C₃H₃N₅O₄ (space group P2₁/c) (temperature: 300 K) was studied in ML-DFT-r2SCAN, where its phonon thermal diffusivity D_ph equals 0.9 mm²/s.

Within ML-DFT-r2SCAN, CaAc2HgS5 (space group I41/amd) (at 300 K) is found to have a phonon thermal diffusivity D_ph of 0.7 mm²/s.

Within ML-DFT-r2SCAN, dibarium germanate (space group Pc) (temperature: 300 K) is found to have a phonon thermal diffusivity D_ph of 0.5 mm²/s.

Within ML-r2SCAN+rVV10, Ga₂Te₂Se (space group Cc) (temperature: 300 K) is found to have a phonon thermal diffusivity D_ph of 2.0 mm²/s.

CsIrTeO6 (space group Imma) (at 300 K) was studied in ML-DFT-r2SCAN, where its phonon thermal diffusivity D_ph equals 2.8 mm²/s.

BaGa2Se4 (space group P21/c) (at 300 K) was studied in ML-DFT-r2SCAN, where its phonon thermal diffusivity D_ph equals 0.6 mm²/s.

Within ML-r2SCAN+U, Ra₂CeU₃Cr₄O₁₈ (space group P6₃/mmc) (temperature: 300 K) is found to have a phonon thermal diffusivity D_ph of 1.6 mm²/s.

CaZnAs (space group C2/m) (temperature: 300 K) was studied in ML-DFT-r2SCAN, where its phonon thermal diffusivity D_ph equals 1.9 mm²/s.